NaGd(SO4)2 [P21/m] / ML-r²SCAN / total magnetic moment per atom 0.61 Bohr magnetons per atom
bismuth copper fluoride (BiCu2F8) [C2/m] / ML-r²SCAN+rVV10 / E_coh (SOC) 3.5 eV/atom
hafnium silver germanide (HfAg2Ge) [Pnma] / ML-r²SCAN / reflectance at the local minimum of the reflection spectrum 50 %
tantalum oxide trifluoride (TaOF3) [P21212], temperature: 300 K / ML-r²SCAN+rVV10 / LTC along the c-axis 3.4 W m⁻¹ K⁻¹